Li14Sb2O3N6 (Cm)
functional: ML-r²SCAN
ε(0): 11.9

(10-10)-oriented ScFeO3 surface (#185)
functional: ML-r²SCAN
surface energy per unit area: 1.17 J/m2